These calculated values have been blurred a little, so none is exact.

[approximate HSE06] The pairing energy for neutral defects (positive if bound) for a Cu–vacancy defect pair (CuZn–VO) in zinc oxide (ZnO) is 0.61 eV.
Method: approximate r2SCAN+rVV10 with HSE06 band edges; property: valence-band edge of the film above that of the substrate; structure: hexagonal GaN (10-10) covered by tetragonal CaO<sub>2</sub> (001); value: -0.3 eV.
For an orthorhombic Nb<sub>2</sub>B<sub>3</sub> (010)/orthorhombic SrZnO<sub>2</sub> (101) stack (remark: this method failed a lab check: a barrier's change between two metals on one substrate), we find the approximate r2SCAN+rVV10 with HSE06 band edges φ<sub>Bn</sub> to be 0.4 eV.
This section concerns interstitial Cl (Cl<sub>i</sub>) diffusion in zirconium silicate (ZrSiO<sub>4</sub>) (#141, zircon-type, q=-1) (remark: In r2SCAN a form with the displaced host atom further from the guest, or the host further rearranged, lies up to 0.5 eV below the lowest compact form), whose upper-bound migration barrier for 3D percolation in approximate r2SCAN is 0.27 eV.
In the case of a substitutional B impurity (Ge or Si site) at the Si<sub>0.75</sub>Ge<sub>0.25</sub>-on-Si(001) interface (impurity sheet density 0.84×10¹⁴ cm⁻²) (remark: the alloy is an ordered stand-in), the impurity segregation energy (interface minus bulk Si<sub>0.75</sub>Ge<sub>0.25</sub>) from approximate r2SCAN is about 0.0 eV.
Going by approximate r2SCAN, the migration energy (E<sub>m</sub>) for three-dimensional transport for interstitial Ta (Ta<sub>i</sub>) diffusion in boron nitride (BN) (#216, zinc-blende, q=+2, unpaired electrons: 1) should be about 2.17 eV.
The approximate r2SCAN prediction for the GB segregation energy E<sub>seg</sub> per defect of a Σ5(310) tungsten grain boundary with boron segregated to interstitial site 1 in a 3-fold supercell is -4.52 eV.
The conduction-band edge of the second layer above that of the first layer that approximate HSE06 + SOC assigns to the Ga<sub>0.1875</sub>In<sub>0.8125</sub>As/Al<sub>0.9375</sub>Ga<sub>0.0625</sub>As<sub>0.375</sub>Sb<sub>0.625</sub> interface, coherently strained to (001)-oriented InP is 0.91 eV.
In the approximate r2SCAN description of Li on Be's site next to a vacancy of O in wurtzite BeO (P63mc), the (1+/0) donor level above the valence band is about 4.2 eV.
For the metastable (1+/0) donor level above the valence band for an O–O defect pair (O<sub>i</sub>–O<sub>i</sub>) in 4H-silicon carbide, the approximate HSE06 value is about 0.3 eV.
According to approximate r2SCAN, the impurity segregation energy (interface minus bulk In<sub>0.5</sub>Al<sub>0.5</sub>P) for Ge substituting for Al, Ga or In at the In<sub>0.5</sub>Al<sub>0.5</sub>P/In<sub>0.5</sub>Ga<sub>0.5</sub>P(001) interface (impurity sheet density 0.78×10¹⁴ cm⁻²) equals about 0.02 eV.
The short answer is that the approximate r2SCAN ΔG<sub>seg</sub> at grain boundaries for Nb in Rh at 650 K is about -0.21 eV.
The approximate PBE0 (2+/1+) double donor level above the valence band for a Hf–vacancy defect pair (HfZr–VO) in monoclinic zirconium dioxide is about 3.89 eV.
